Estimates for ideal, clean interfaces

According to ML-r²SCAN+rVV10, P4/mmm NbRu(110) on Pmmn Cu3Al(021) has a work of separation of 4 J/m².

At the ML-r²SCAN+rVV10 level, a MgCu$_{2}$(100) [Fd-3m]/dimolybdenum boride (001) [I4/mcm] junction shows a work of separation of 3.3 J/m².

At the ML-r²SCAN+rVV10 level, a zirconia(111) [Fm-3m]/carbon(100) [Fd-3m] junction shows a work of separation of 2.4 J/m².

According to ML-r²SCAN+rVV10, a LaRu$_{2}$(111) [Fd-3m]/IrGe$_{4}$(0001) [P3$_{1}$21] junction has a work of separation of 3.1 J/m².

According to ML-r²SCAN+rVV10, an InGaP$_{2}$(100) [P-4m2] [zincblende (110)]/calcium zirconate (001) [Pnma] junction has a work of separation of 1.3 J/m².

At the ML-r²SCAN+rVV10 level, Pnma TiSi(001) on Pm-3m MgAg(100) shows a work of separation of 2.1 J/m².

According to ML-r²SCAN+rVV10, Im-3m V(110) on I4/mcm Mo5Si3(101) has a work of separation of 5.1 J/m².

According to ML-r²SCAN+rVV10, Im-3m Ta(111) on P63/mmc Mg(10-10) has a work of separation of 2.6 J/m².

At the ML-r²SCAN+rVV10 level, a niobium diboride (10-11) [P6/mmm]/Bi$_{4}$Te$_{3}$(10-14) [R-3m] junction (remark: this method failed a lab check: work of separation) shows a work of separation of 1.2 J/m².

According to ML-r²SCAN+rVV10, P63/mmc TiSe(10-10) on P-3m1 Sm2O2Se(01-11) (remark: this method failed a lab check: work of separation) has a work of separation of 0.7 J/m².

According to ML-r²SCAN+rVV10, a VRh$_{3}$(100) [Pm-3m]/lanthanum niobate (110) [C2/c] junction (remark: this method failed a lab check: work of separation) has a work of separation of 1.3 J/m².

At the ML-r²SCAN+rVV10 level, a magnesium oxide (100) [Fm-3m]/TbNiSb(100) [F-43m] junction shows a work of separation of 0.8 J/m².

At the ML-r²SCAN+rVV10 level, a magnesium stannide (110) [Fm-3m]/HgCdTe$_{2}$(112) [P-4m2] [zincblende (110)] junction shows a work of separation of 1.2 J/m².

According to ML-r²SCAN+rVV10, P-62m Pd2Si(10-10) on Pm-3m Ni3Si(110) has a work of separation of 4.2 J/m².

According to ML-r²SCAN+rVV10, a ScPt(111) [Pm-3m]/ThRh$_{3}$(100) [Pm-3m] junction has a work of separation of 4.2 J/m².

According to ML-r²SCAN+rVV10, a gallium nitride (11-20) [P6$_{3}$mc]/tungsten trioxide (001) [P4/nmm] junction has a work of separation of 0.8 J/m².

At the ML-r²SCAN+rVV10 level, P63/m Nb3S4(11-20) on Pnma PdSi(101) shows a work of separation of 1.3 J/m².

According to ML-r²SCAN+rVV10, a dysprosium(0001) [P6$_{3}$/mmc]/cesium(100) [Im-3m] junction has a work of separation of 0.6 J/m².

At the ML-r²SCAN+rVV10 level, Cu(001) on La2SiO5(−101) (X1 oxyorthosilicate structure) (remark: this method failed a lab check: a work of adhesion's change between two substrates) shows a work of separation of 1 J/m².

At the ML-r²SCAN+rVV10 level, an yttrium sesquicarbide (100) [I-43d]/V$_{3}$B$_{4}$(001) [Immm] junction shows a work of separation of 2.9 J/m².

At the ML-r²SCAN+rVV10 level, a titanium aluminum carbide 312 (0001) [P6$_{3}$/mmc]/Ge$_{4}$As$_{2}$Te$_{7}$(0001) [R-3m] junction (remark: this method failed a lab check: work of separation) shows a work of separation of 2.4 J/m².

At the ML-r²SCAN+rVV10 level, an indium fluoride (11-20) [R-3c]/tungsten diselenide (0001) [P6$_{3}$/mmc] junction shows a work of separation of 0.3 J/m².

According to ML-r²SCAN+rVV10, a nickel monoaluminide (110) [Pm-3m]/LaMg(110) [Pm-3m] junction has a work of separation of 2.5 J/m².

According to ML-r²SCAN+rVV10, a divanadium carbide (010) [Pbcn]/sodium telluride (111) [Fm-3m] junction (remark: this method failed a lab check: work of separation) has a work of separation of 1 J/m².